SrSn₀.₇₅Ti₀.₂₅O₃/PbZrO₃ heterostructure on a (001) LaSc₀.₇₅In₀.₂₅O₃ substrate by an ML model of a dielectric-dependent hybrid+SOC (remark: this method failed a lab check) => conduction band step from the first layer to the second layer -0.4 eV
Al₄₄Ta₅₆ amorphous alloy by ML-r2SCAN (remark: a learned potential made the glass) => formation energy -0.1 eV atom⁻¹
Im-3m Na(100) on Pm-3m TlBr(110), fit 2 by ML-r²SCAN+rVV10 (remark: this method failed a lab check) => interface separation energy 0.6 J/m^2
Pd₃Be gate electrode on amorphous HfO₂ by ML-r2SCAN (remark: a learned potential made the glass) => work of separation W_sep without relaxation 1.7 J/m^2
K₅Nb₃Sb₄P₂O₁₇ [R3] by ML-HSE06 (remark: without LO-TO splitting) => highest-frequency Γ mode without LO–TO splitting 1088 cm-1
amorphous Hf74Si20Ba6 oxide by ML-r²SCAN+rVV10 (remark: a learned potential made the glass) => formation energy -3.6 eV atom⁻¹
amorphous Hf₀.₈Mg₀.₂O₁.₈/Ge by ML-r²SCAN with hybrid band edges, after melting in r²SCAN (remark: this method failed a lab check) => electron injection barrier 2.8 eV
α-W, dilute Te impurity by ML-r2SCAN => solution energy relative to the elemental solute 3.3 eV
(110) Bi₂Pt₂O₇ surface [C2/m] by ML-r2SCAN => ionization potential 5.2 eV
Rh alloyed with F (T = 750 K) by ML-r2SCAN => ΔG_seg at grain boundaries -1.4 eV
amorphous Zr56Hf44 oxynitride with 25% N by ML-r²SCAN+rVV10 (remark: a learned potential made the glass) => volumetric mass density 7.5 g/cc
La₃CoGeS₇ [P6₃] by ML-r2SCAN => static εr 17
Ni(111)/scheelite-structured LiYF₄(101) by ML-r²SCAN+rVV10 with HSE06 band edges => n-type Schottky barrier height 4.3 eV
Y2ThSiON4 [Fmm2] by ML-r2SCAN => hole effective mass 1.1 m0
CsRbMnF₆ [F4̄3m] by ML-HSE06 => estimated E_gap 5.6 eV
MgSe/Al₀.₆₂₅Ga₀.₃₇₅As₀.₂₅Sb₀.₇₅ heterostructure on a (001) InSb substrate by ML-HSE06+SOC (remark: this method failed a lab check) => conduction band step from the first layer to the second layer -0.1 eV
Fr3YBi4Te9 [Fddd], at 300 K by ML-r²SCAN+rVV10 => isotopically pure lattice thermal conductivity 0.5 W m-1 K-1
PbCr₃O(VO₄)₃ [R3] by ML-r²SCAN+U => hole effective mass 8 m0
Er2Sn2O7 [Fd-3m] by ML-r2SCAN => κL (avg., isotopically pure, 300 K, r2SCAN-BTE) 3.1 W m-1 K-1
crystalline HfZrN₂ gate electrode on amorphous ZrO₂ by ML-r2SCAN (remark: a learned potential made the glass) => work of separation W_sep without relaxation 2.4 J/m^2
TmBiO₃ [C2/c] by ML-r2SCAN (remark: without LO-TO splitting) => highest-frequency Γ mode without LO–TO splitting 650 cm-1
Fm-3m TaC(100) on I-42m Ag2BaGeS4(001) by ML-r²SCAN+rVV10 (remark: this method failed a lab check) => interface separation energy 0.8 J/m^2
I4̄2d CuGaSe₂(110)/Cmcm Al₂TiO₅(010) by ML-r²SCAN+rVV10 (remark: this method failed a lab check) => interface separation energy 0.5 J/m^2
Li₃Sc₂USe₆ [C2/m], Li(Sc) by ML-r²SCAN+rVV10 with HSE06 band edges (remark: further charges may be stable) => (+/0) CTL above the VBM 0.1 eV